# Estimates from a network trained on simulations for materials that may not exist (not first-principles results)

* InIrSe3 in C2, No. 5: ML-r²SCAN+rVV10 bulk modulus 57 GPa
* La3Cr electrode on a-HfO2, with 2 interfacial O atoms per nm²: ML-DFT-r2SCAN (remark: a learned potential made the glass; this method failed a lab check) effective work function 3.30 eV
* single-layer GaSe/Bi(01-12) interface: ML-r²SCAN+rVV10 unrelaxed work of separation 0.28 J/m²
* RhIn deposited on Ge(111): ML-DFT-r2SCAN interface energy 0.48 J/m²
* Dy2ZrS5 in Pnma, No. 62, Dy–Zr exchange defect, charge: 0: ML-DFT-r2SCAN energy to exchange two nearby atoms 1.09 eV
* Cu2HgSiTe2S2 in C2, No. 5, H_i: an ML model of the study of a defect (r²SCAN, against HSE06's band edges) (remark: further charges may be stable) defect's formation energy in mid-gap, under the growth that favours it 1.53 eV
* Sn(100)/La2SiO5(100) stack: ML-r²SCAN+rVV10 with HSE06 band edges electron barrier 2.58 eV
* GaN covered by a-B0.8Sm0.2O1.5: ML-r²SCAN with hybrid band edges (remark: a learned potential made the glass; this method failed a lab check; 4f levels left out) electron barrier 3.70 eV
* single-layer SnO/Ti(0001) interface: ML-r²SCAN+rVV10 with HSE06 band edges (remark: this method failed a lab check) electron barrier 1.63 eV
* InSb2S4Cl in C2/m, No. 12, Te_Cl: ML-DFT-HSE06 (remark: further charges may be stable) transition level above valence band (0/-1) 0.54 eV
* Zr impurity in Ni at T = 750 K: ML-DFT-r2SCAN free energy of segregation to grain boundaries -1.12 eV
* ordered CaTe0.25Se0.75 in R3m, No. 160, V_Ca[0], μ_Ca at the Ca-rich limit: ML-r²SCAN+rVV10 formation energy 5.50 eV
* Gd8CoAl7O24 (010) surface in P-1, No. 2: ML-DFT-r2SCAN adsorption energy of H by r2SCAN -0.77 eV
* Sb(0001) on La2SiO5(−101) (X1 oxyorthosilicate structure): ML-r²SCAN+rVV10 (remark: this method failed a lab check) work of separation 0.35 J/m²
* Lu2PtO5 in C2/c, No. 15, temperature: 300: ML-DFT-r2SCAN mean lattice thermal conductivity with one isotope of each element at 300 K by the Boltzmann equation in r2SCAN 6.1 W/(m K)
* crystalline V3AgC4 electrode on a-HfSiO4, with 4.5 interfacial O atoms per nm²: ML-DFT-r2SCAN (remark: a learned potential made the glass; this method failed a lab check) effective work function 4.42 eV
* Cs10AsNSe8Cl4 (110) surface in Imm2, No. 44: ML-DFT-r2SCAN ionization potential 4.04 eV
* Cu2ZnSnS4 (copper zinc tin sulphide) in Cmc21, No. 36, (110) slab: an ML model of the study of adsorption in HSE06 (starting from r²SCAN+rVV10's structures) adsorption energy of O by HSE06 2.46 eV
* Ca4MnSe5 in I-4, No. 82: ML-r²SCAN+rVV10 bulk modulus 37.2 GPa
* single-layer SnO/In(101) interface: ML-r²SCAN+rVV10 unrelaxed work of separation 0.37 J/m²
* Mg6Ta2Al4Zn3 in Cm, No. 8: ML-r²SCAN, quasi-harmonic to first order mean linear thermal expansion at 300 K by r2SCAN 14.5 10⁻⁶/K
* KMnO2 in Cmcm, No. 63: ML-DFT-HSE06 predicted band gap 3.81 eV
* a-LaAlHfON (31.5 at.% La, 7.7 at.% Al, 1.2 at.% Hf, 56.7 at.% O and 3 at.% N): ML-r²SCAN+rVV10 (remark: a learned potential made the glass) formation energy -3.50 eV/atom
* V5Cr4Co in P4/mmm: ML-DFT-r2SCAN formation energy -0.01 eV per atom